Rough figures, taken from calculations and perturbed at random.

Method: approximate HSE06; property: pair binding energy (Ti_Hf (q = 0) + V_Hf (q = 0) -> (Ti_Hf–V_Hf) (q = 0), isolated defects minus complex); structure: the complex formed by a Hf vacancy and a Ti dopant on a Hf site in ferroelectric orthorhombic hafnia (remark: the host may rearrange around Ti_Hf–v_Hf(0); Ti_Hf–v_Hf can rearrange into a lower defect; v_Hf(0) can rearrange into a lower defect; the host may rearrange around v_Hf(0); v_Hf can rearrange into a lower defect); value: about 1.10 eV.
The predicted pair binding energy (neutral pair from neutral constituents, isolated defects minus complex) for the complex formed by a native F interstitial and a Na dopant on a Ca site in alpha-calcium fluoride, using approximate HSE06, is 0.3 eV.
According to approximate r2SCAN, the dopant energy at the interface relative to that in bulk Si0.75Ge0.25 for an interstitial H atom at the Si0.75Ge0.25-on-Si(110) interface (0.6×10¹⁴ cm⁻²) (remark: the alloy is an ordered stand-in) equals 0.0 eV.
The short answer is that the approximate r2SCAN vacancy–solute binding energy (positive values indicate attraction) for vacancy-assisted diffusion of substitutional Zn on Ni sites in fcc nickel (Fm-3m) is about 0.11 eV.
Question: For P for Si in plane 4 (site 1, with 4 Si as neighbours) at a contact of amorphous Ni0.50(Si,Ge)0.50 on Si0.5Ge0.5, sample 3, what is the dopant segregation energy referenced to the bulk in approximate HSE06+SOC? Answer: about -0.76 eV.
Within approximate HSE06, the pair binding energy (neutral pair from neutral constituents, isolated defects minus complex) for the complex formed by a Mg dopant on a Hf site and an Al dopant on a Hf site in monoclinic hafnia (P21/c) (remark: the host may rearrange around Al_Hf–Mg_Hf(0)) comes to about 1.04 eV.
In the approximate r²SCAN with HSE06 band edges description of AuTa on a-SiO2 (remark: a learned potential made the glass; doubtful), the Schottky barrier Φp is 4.83 eV.
The VBO (ZrSe2 relative to CoF2) obtained with approximate r²SCAN+rVV10 with HSE06 band edges for a trigonal ZrSe2(0001)/rutile-type CoF2(100) stack is about 2.0 eV.
In the case of a Σ13(320) grain boundary in Mo with S in hole 3 and S for its tight atom, the energy of segregation per defect from approximate r2SCAN is about -2.06 eV.
Entry for ZnxMg1−xS (x = 0.1875)/ZnSe1−xTex (x = 0.1875), (001) orientation, at the in-plane lattice constant of ZnSe: approximate HSE06+SOC CBO (ZnSe0.8125Te0.1875 relative to Zn0.1875Mg0.8125S) = -0.47 eV.
Here the relative energy of the most stable configuration found at 5.35 Å separation (q = +1, closest pair set to zero) for the complex formed by a Zr dopant on an Y site and an Al dopant on an Y site in C-type yttria is given by approximate r2SCAN as about 0.11 eV.
Checked the approximate r²SCAN+rVV10 with HSE06 band edges VBO (WTe2 relative to PtSeS) for the 2D heterostructure PtSeS/WTe2 (remark: unreliable, as it has next to no gap; this method failed a lab check: barrier for holes) and got about 1.44 eV.
When Al for Ge in plane 1 (site 3, with 2 Ti, 1 Ge and 2 Si as neighbours) at a contact of amorphous Ti0.33(Si,Ge)0.67 on Si0.5Ge0.5, sample 3 is treated with approximate HSE06+SOC, the shift in the Schottky barrier for electrons is 0.2 eV.
The entry for Ta3Hf on a-ZrO2 (remark: a learned potential made the glass) records the approximate r2SCAN unrelaxed interfacial separation energy per unit area as about 4.1 J m-2.
The approximate HSE06 result for the solute segregation energy ΔE_seg referenced to a bulk-like site in Si of an interstitial Cl atom at the Si0.5Ge0.5-on-Si(001) interface (1.69×10¹⁴ cm⁻²) (remark: the alloy is an ordered stand-in) is -0.1 eV.
